{"compound": "Rb₂CoRh₂S₄", "space_group": "Fmmm, no. 69", "system": "N_S defect", "method": "ML-HSE06", "remark": "further charges may be stable", "trap level E_t − E_v (0/-1) [eV]": 1.10}
{"compound": "PtGeSe", "space_group": "Pca2₁, no. 29", "system": "Sb_Se defect", "method": "ML-HSE06", "remark": "further charges may be stable", "trap level E_t − E_v (0/-1) [eV]": 0.02}
{"compound": "orthorhombic CdP₂", "system": "V_P defect", "method": "ML-HSE06", "remark": "further charges may be stable", "trap level E_t − E_v (0/-1) [eV]": 1.13}
{"compound": "C₁₅H₁₃F", "space_group": "Cc, no. 9", "system": "S_F defect", "method": "ML-HSE06", "remark": "further charges may be stable", "trap level E_t − E_v (0/-1) [eV]": 2.45}
{"compound": "AgBiSe₂", "space_group": "R3̄m, no. 166", "system": "Te_Bi defect", "method": "ML-r2SCAN with HSE06 band edges", "remark": "further charges may be stable", "trap level E_t − E_v (0/-1) [eV]": 0.52}
{"compound": "Tl₂HfSe₃", "space_group": "P2₁/m, no. 11", "system": "N_Se defect", "method": "ML-r2SCAN+rVV10 with HSE06 band edges", "remark": "further charges may be stable", "trap level E_t − E_v (0/-1) [eV]": 0.00}
{"compound": "Ba₄Nb₂O₉", "space_group": "P6₃/m, no. 176", "system": "Ti_Nb defect", "method": "ML-r2SCAN with HSE06 band edges", "remark": "further charges may be stable", "trap level E_t − E_v (0/-1) [eV]": 1.38}
{"compound": "BIn₃N₄", "space_group": "Pm, no. 6", "system": "V_B defect", "method": "ML-r2SCAN with HSE06 band edges", "remark": "further charges may be stable", "trap level E_t − E_v (0/-1) [eV]": 1.22}
{"compound": "ordered In₀.₅Ga₀.₅P", "space_group": "P4̄m2, no. 115", "system": "Fe_Ga defect", "method": "ML-HSE06", "remark": "further charges may be stable", "trap level E_t − E_v (0/-1) [eV]": 0.61}
{"compound": "AgMg₂GaSe₄", "space_group": "Cm, no. 8", "system": "Mg_Ga defect", "method": "ML-HSE06", "remark": "further charges may be stable", "trap level E_t − E_v (0/-1) [eV]": 0.25}
{"compound": "Ba₂Tm₄Se₁₃", "space_group": "P2₁/c, no. 14", "system": "V_Tm defect", "method": "ML-r2SCAN with HSE06 band edges", "remark": "further charges may be stable; 4f levels left out", "trap level E_t − E_v (0/-1) [eV]": 0.19}
{"compound": "Y₂O₃", "space_group": "Pnma, no. 62", "system": "Mg_Y defect", "method": "ML-r2SCAN with HSE06 band edges", "remark": "further charges may be stable", "trap level E_t − E_v (0/-1) [eV]": 0.88}
{"compound": "Na₂HfSi₂O₇", "space_group": "P1̄, no. 2", "system": "B_Si defect", "method": "ML-r2SCAN with HSE06 band edges", "remark": "further charges may be stable", "trap level E_t − E_v (0/-1) [eV]": 1.88}
{"compound": "K₂Li₂UTe₄", "space_group": "C2/m, no. 12", "system": "vanadium atom occupying a Li lattice site", "method": "ML-r2SCAN+rVV10 with HSE06 band edges", "remark": "further charges may be stable", "trap level E_t − E_v (0/-1) [eV]": 1.82}
{"compound": "Na₃Al₃Sb₄", "space_group": "I4̄3d, no. 220", "system": "Al_Sb defect", "method": "ML-DD-RSH-CAM", "remark": "further charges may be stable", "trap level E_t − E_v (0/-1) [eV]": 0.43}
{"compound": "Si₂₂SnHgAs₁₆", "space_group": "I4̄2d, no. 122", "system": "Hg_Sn defect", "method": "ML-r2SCAN+rVV10 with HSE06 band edges", "remark": "further charges may be stable", "trap level E_t − E_v (0/-1) [eV]": 0.44}